Formula & Symmetry & Case & Theory & Remark & Result \\
\hline
KInP2S6 & Fdd2 & - & ML-r2SCAN+rVV10 & - & me* 1.02 m0 \\
single-layer WSi2N4/TaSe2 interface & - & - & ML-r2SCAN+rVV10 & - & Wad (unrelaxed) 0.31 J m-2 \\
GeSbAsO6 & P3 & (11-26) surface, from the bulk band edges & ML-DFT-r2SCAN & - & valence band maximum below the vacuum level 6.62 eV \\
antifluorite-structured Na2O (110)/Ru (0001) interface & - & - & ML-r2SCAN+rVV10 with HSE06 band edges & - & Schottky barrier height for electrons 0.77 eV \\
single-layer MoSe2/CoSi2 (111) interface & - & - & ML-r2SCAN+rVV10 & - & Wad (unrelaxed) 0.40 J m-2 \\
Ce2N2Se (01-11)/NaBr (100) & - & - & ML-r2SCAN+rVV10 & this method failed a lab check & work of separation (WoS) 0.48 J m-2 \\
Si1−xGex (x = 0.53125)/Si0.78125Ge0.15625Sn0.0625 heterostructure (substrate: Ge(110)) & - & - & ML-HSE06+SOC & this method failed a lab check & Ec(Si0.78125Ge0.15625Sn0.0625) - Ec(Si0.46875Ge0.53125) -0.16 eV \\
amorphous Ge2Ta2O7/single-layer WS2 & - & - & ML-r2SCAN with hybrid band edges & a learned potential made the glass; this method failed a lab check & conduction-band offset ΔEc (Ge2Ta2O7 minus WS2) 0.89 eV \\
GaAs (110) covered by Ni3Ge & - & - & ML-r2SCAN with HSE06 band edges & this method failed a lab check & Schottky barrier height for electrons 0.56 eV \\
Pt3Sn2 & No. 62 & (0 1 3)-oriented surface & ML-DFT-r2SCAN & - & WF 4.75 eV \\
InGaAs2 (110) covered by ZrNi2Si2 & - & - & ML-DFT-r2SCAN & - & interface energy E_int 1.08 J m-2 \\
amorphous germanium-antimony-sulfur (18 at.% Ge, 55 at.% Sb and 27 at.% S) & - & - & ML-r2SCAN+rVV10 & a learned potential made the glass & E_form 0.00 eV/atom \\